Estimates, from a fitted model

# ML-estimated ε_0; ML-estimated bulk modulus [GPa]; ML-estimated volume per atom [Å³ per atom]; ML-estimated high-frequency relative permittivity
Na1.57Rb0.43MoO4 (#227) 6.1 45.9 15.11 2.8
LaMnGaO4 18 139 12.80 4.1
V0.9Sb0.1F2 (P42/mnm) 7.0 84 12.58 2.7
Cu3YNb3O12 32 150 11.49 5.4
ErAlTe3 13 28.0 32.5 7.6
Cs3HgBr4 7.1 13.5 41.1 2.9